Predictions of a model fitted to DFT for materials that may not exist (not first-principles results)

ML-r²SCAN gives Al2Zr3N [P-6] a mean linear CTE at 300 K of 8 ppm/K.
ML-r²SCAN gives Heusler FeCo2Si a mean linear CTE at 300 K of 8 ppm/K.
ML-r²SCAN predicts that MgP12 [Fm-3m] has a mean linear CTE at 300 K of 11 ppm/K.
ML-r²SCAN predicts that Hf15ZrO32 [Im-3m] has a mean linear CTE at 300 K of 8 ppm/K.
ML-r2SCAN+rVV10 predicts that ScSe (scandium monoselenide) [R3m] has a mean linear CTE at 300 K of 11 ppm/K.
ML-r2SCAN, quasi-harmonic to first order gives CdB2O4 (cadmium metaborate) [R-3] a mean linear thermal expansion coefficient at 300 K from r2SCAN of 3 ppm/K.
ML-r2SCAN+rVV10, quasi-harmonic to first order predicts that SnO [R3m] has a mean linear thermal expansion coefficient at 300 K from r2SCAN of 14 ppm/K.
ML-r2SCAN, quasi-harmonic to first order gives MoW4 [I4/m] a mean linear thermal expansion coefficient at 300 K from r2SCAN of 5 ppm/K.
ML-r²SCAN gives Cd2BeMgGeO6 [R-3m] a mean linear CTE at 300 K of 8 ppm/K.
ML-r2SCAN, quasi-harmonic to first order gives WZnAl2 [I-4m2] a mean linear thermal expansion coefficient at 300 K from r2SCAN of 9 ppm/K.
ML-r²SCAN gives Li6NbVO7 [C2/c] a mean linear CTE at 300 K of 19 ppm/K.
ML-r2SCAN, quasi-harmonic to first order gives Y4ScSe8 [C2] a mean linear thermal expansion coefficient at 300 K from r2SCAN of 12 ppm/K.